# ML estimates (not calculations)

When monoclinic Sc3InO (scandium indium oxide) (space group No. 12) is calculated with ML-r²SCAN, the absorptive part ε2 of the complex permittivity for 633 nm light is 16.0.

We ran ML-r2SCAN + spin-orbit coupling on TiSn2O4 (space group P42/mbc) and found that its spin-splitting energy ΔE (VB) is 0.00 meV.

When Sc3Ti15V2In2Fe2 (space group I4/mmm) is calculated with ML-r²SCAN, the theoretical density is 5.08 g/cm^3.

When orthorhombic La2Rh2Pt3B4 (lanthanum rhodium platinum boride) (space group No. 69) is calculated with ML-r²SCAN (remark: probably metallic, and in good metals electrons carry most of the heat), the minimum lattice contribution to the thermal conductivity is 0.95 W/(m K).

When orthorhombic Ca-Au-Sn compound Ca2Au2Sn (space group No. 71) is calculated with ML-r²SCAN, the bulk resistivity times mean free path along the axis where the product is largest is 42.8 ×10⁻¹⁶ Ω m².

When Na2Cu2C4O11 (space group P-1) is calculated with ML-r²SCAN, the phonon free energy Fph(50 K) is 102.5 meV atom⁻¹.

When rhombohedral Nb-Mo-Fe compound Nb3MoFe8 (space group No. 160) is calculated with ML-r²SCAN, the spin polarization P at the Fermi energy is 27 %.

When orthorhombic Ge3Mn (space group No. 71) is calculated with ML-r²SCAN, the interband contribution to ε2 at 2 eV is 25.7.

When rhombohedral potassium beryllium fluoroborate (space group No. 155) is calculated with ML-r²SCAN, the dE_g/dP is 135 meV/GPa.

We ran ML-r²SCAN on MnCoP2 (space group Pmc21) and found that its largest principal value of ωp is 2.12 eV.

When hexagonal WB2(0001) with a β-Lu2Si2O7(010) overlayer, coincidence cell 3 is calculated with ML-r2SCAN+rVV10, the shortest interatomic distance across the interface is 2.09 Å.

We ran ML-r2SCAN shifted to the HSE06 gap + spin-orbit coupling on cubic Rb3HTe (space group No. 221) and found that its long-wavelength refractive index is 1.95.